- In0.1875Ga0.8125As/In0.9375Al0.0625As0.8125Sb0.1875 heterojunction, pseudomorphic on GaAs(001): ML-HSE06 + SOC (remark: this method failed a lab check) conduction band offset of In0.9375Al0.0625As0.8125Sb0.1875 with respect to In0.1875Ga0.8125As -0.28 eV
- VN(100) contact to 1L-BiOI: ML-r2SCAN+rVV10 with HSE06 band edges (remark: this method failed a lab check) Schottky barrier height for electrons -0.51 eV
- monoclinic Y4AsPd5 (001) surface in C2/m: ML-r2SCAN+rVV10 surface energy γ 1.30 J/m²
- tetragonal ordered Ba0.5Ca0.5S in P4/mmm: ML-r2SCAN, without spin-orbit coupling, over all directions effective mass of electrons 0.45 m₀